Properties predicted by machine learning for known or invented materials (not calculations)

silicon monophosphide in R3m, rhombohedral, neutral V_{P} center, P-rich growth conditions by ML-r2SCAN -> formation energy 3.18 eV